A fitted model's guesses (not calculations).

Within ML-r2SCAN meta-GGA, a pair of In_Ag and Ag_In antisite defects in InAg$_{2}$Sr$_{2}$ in C2/c (charge: 0) is found to have an energy to exchange two nearby atoms of 0.35 eV.
A pair of Al_Ca and Ca_Al antisite defects in Al$_{5}$Ca$_{3}$ in Cmcm (charge: 0) was studied in ML-r2SCAN meta-GGA, where its energy to exchange two nearby atoms equals 2.17 eV.
In and Ca on each other's sites in CaIn2Ni5O12 in P-1 (charge: 0) was studied in ML-r2SCAN meta-GGA, where its energy to exchange two nearby atoms equals 0.95 eV.
A pair of Si_Zn and Zn_Si antisite defects in ZnSiO$_{3}$ (zinc metasilicate) in R-3 (charge: 0) was studied in ML-r2SCAN meta-GGA, where its energy to exchange two nearby atoms equals 2.97 eV.
Within ML-r2SCAN meta-GGA, a pair of Al_Pt and Pt_Al antisite defects in Al$_{4}$Pt$_{5}$Nb in Pmmm (charge: 0) is found to have an energy to exchange two nearby atoms of 1.62 eV.
V and Mn on each other's sites in VMnF6 in I4/mmm (charge: 0) was studied in ML-r2SCAN+U, where its energy to exchange two nearby atoms equals 0.79 eV.
F and As on each other's sites in Sr2AsF in Fd-3m (charge: 0) was studied in ML-r2SCAN meta-GGA, where its energy to exchange two nearby atoms equals 2.26 eV.
Sr and Cu on each other's sites in SrCu7O8 in P3m1 (charge: 0) was studied in ML-r2SCAN meta-GGA, where its energy to exchange two nearby atoms equals 1.61 eV.
A pair of C_Fe and Fe_C antisite defects in FeC$_{4}$ in Pnnm (charge: 0) was studied in ML-r2SCAN meta-GGA, where its energy to exchange two nearby atoms equals 4.88 eV.
Be and K on each other's sites in K3LiBe2F8 in P-3m1 (charge: 0) was studied in ML-r2SCAN meta-GGA, where its energy to exchange two nearby atoms equals 3.66 eV.
Within ML-r2SCAN meta-GGA, a pair of Al_In and In_Al antisite defects in InAl$_{5}$N$_{6}$ in P4/nmm (charge: 0) is found to have an energy to exchange two nearby atoms of -0.69 eV.
A pair of Ga_Pd and Pd_Ga antisite defects in GaPd$_{2}$Sc in Fm-3m (charge: 0) was studied in ML-r2SCAN meta-GGA, where its energy to exchange two nearby atoms equals 1.18 eV.